Surrogate-model predictions

{"compound": "NaF(100)/CdCl₂(0001) interface", "method": "ML-predicted r2SCAN+rVV10", "interfacial work of separation [J m-2]": 0.21}
{"compound": "Pd(111) in contact with Si-terminated V₃Si(111)", "method": "ML-predicted r2SCAN+rVV10", "remark": "this method has passed no lab check, and failed one on pairs that react", "interfacial work of separation [J m-2]": 4.49}
{"compound": "RhTe(10-10)/Ba₃P₄(010) interface", "method": "ML-predicted r2SCAN+rVV10", "remark": "this method failed a lab check: work of separation", "interfacial work of separation [J m-2]": 0.89}
{"compound": "Ni(111) in contact with TaC(001)", "method": "ML-predicted r2SCAN+rVV10", "remark": "this method has passed no lab check, and failed one on pairs that react", "interfacial work of separation [J m-2]": 3.27}
{"compound": "Ta₃Al₂C(110)/Pt(110) interface", "method": "ML-predicted r2SCAN+rVV10", "interfacial work of separation [J m-2]": 6.16}
{"compound": "GaP(110)/CuAlS₂(110) interface", "method": "ML-predicted r2SCAN+rVV10", "interfacial work of separation [J m-2]": 1.65}
{"compound": "Sc(0001) in contact with YF₃(010)", "method": "ML-predicted r2SCAN+rVV10", "remark": "this method failed a lab check: a work of adhesion's change between two substrates", "interfacial work of separation [J m-2]": 1}
{"compound": "Cd(10-10)/SrSn₂As₂(0001) interface", "method": "ML-predicted r2SCAN+rVV10", "interfacial work of separation [J m-2]": 0.57}
{"compound": "Ti(0001)/NbAs(001) interface", "method": "ML-predicted r2SCAN+rVV10", "interfacial work of separation [J m-2]": 4.81}
{"compound": "NdZn(110)/Sb₂TeSe₂(0001) interface", "method": "ML-predicted r2SCAN+rVV10", "remark": "this method failed a lab check: work of separation", "interfacial work of separation [J m-2]": 1.57}
{"compound": "Pm-3m SrHg(100) on Cmcm Ta3N5(001)", "method": "ML-predicted r2SCAN+rVV10", "remark": "this method failed a lab check: work of separation", "interfacial work of separation [J m-2]": 1.95}
{"compound": "Hf₂Te(100)/Y₃TaO₇(100) interface", "method": "ML-predicted r2SCAN+rVV10", "remark": "this method failed a lab check: work of separation", "interfacial work of separation [J m-2]": 1.84}
{"compound": "6H SiC(10-10) on I4/mmm PbF4(001)", "method": "ML-predicted r2SCAN+rVV10", "interfacial work of separation [J m-2]": 3.51}
{"compound": "P-3m1 BaMg2As2(10-11) on P-3m1 CaCd2Sb2(10-11)", "method": "ML-predicted r2SCAN+rVV10", "interfacial work of separation [J m-2]": 1.07}
{"compound": "Bi(0001) on KCl(110) (rock salt structure)", "method": "ML-predicted r2SCAN+rVV10", "remark": "this method failed a lab check: a work of adhesion's change between two substrates", "interfacial work of separation [J m-2]": 0.23}
{"compound": "MnTe(0001)/InSe(0001) (P-6m2) interface", "method": "ML-predicted r2SCAN+rVV10", "interfacial work of separation [J m-2]": 0.25}
{"compound": "Fm-3m PaAs(100) on Pm-3m YZn(100)", "method": "ML-predicted r2SCAN+rVV10", "interfacial work of separation [J m-2]": 1.99}
{"compound": "Ni₂Si(001)/CaSb₂O₆(10-11) interface", "method": "ML-predicted r2SCAN+rVV10", "remark": "this method failed a lab check: work of separation", "interfacial work of separation [J m-2]": 2.4}
{"compound": "LiZn(100)/TbTe(100) interface", "method": "ML-predicted r2SCAN+rVV10", "interfacial work of separation [J m-2]": 1.05}
{"compound": "Mo(100)/BaB₂Se₆(001) interface", "method": "ML-predicted r2SCAN+rVV10", "remark": "this method failed a lab check: work of separation", "interfacial work of separation [J m-2]": 2.85}
{"compound": "Pd₃B(001)/V₆Si₅(110) interface", "method": "ML-predicted r2SCAN+rVV10", "interfacial work of separation [J m-2]": 3.59}
{"compound": "ScSb(100)/YGa₂(11-20) interface", "method": "ML-predicted r2SCAN+rVV10", "interfacial work of separation [J m-2]": 1.43}
{"compound": "MnSb(10-10)/IrO₂(110) interface", "method": "ML-predicted r2SCAN+rVV10", "interfacial work of separation [J m-2]": 1.99}
{"compound": "Cu(110)/CaWO₄(101) interface", "method": "ML-predicted r2SCAN+rVV10", "remark": "this method failed a lab check: work of separation", "interfacial work of separation [J m-2]": 0.8}
{"compound": "R-3m Bi4Se3(0001) on I-42d AgAlTe2(101)", "method": "ML-predicted r2SCAN+rVV10", "remark": "this method failed a lab check: work of separation", "interfacial work of separation [J m-2]": 0.32}
{"compound": "Pd(001) on TaN(001) (rock salt structure)", "method": "ML-predicted r2SCAN+rVV10", "remark": "this method has passed no lab check, and failed one on pairs that react", "interfacial work of separation [J m-2]": 3.73}
{"compound": "NbAu₂(10-11)/K₃Bi(10-10) interface", "method": "ML-predicted r2SCAN+rVV10", "remark": "this method failed a lab check: work of separation", "interfacial work of separation [J m-2]": 1.08}
{"compound": "LaOCl(001)/Te(10-10) interface", "method": "ML-predicted r2SCAN+rVV10", "interfacial work of separation [J m-2]": 0.21}
{"compound": "ZrTe(10-11)/Dy(10-10) interface", "method": "ML-predicted r2SCAN+rVV10", "interfacial work of separation [J m-2]": 2.06}
{"compound": "Pm-3m MgAu(110) on Pna21 MgGeN2(010)", "method": "ML-predicted r2SCAN+rVV10", "remark": "this method failed a lab check: work of separation", "interfacial work of separation [J m-2]": 1.85}
{"compound": "Fm-3m TaC(100) on Fm-3m SrS(100)", "method": "ML-predicted r2SCAN+rVV10", "remark": "this method failed a lab check: work of separation", "interfacial work of separation [J m-2]": 0.63}
{"compound": "TaN(10-10) (P-6m2)/PdP₂O₆(010) interface", "method": "ML-predicted r2SCAN+rVV10", "remark": "this method failed a lab check: work of separation", "interfacial work of separation [J m-2]": 1.11}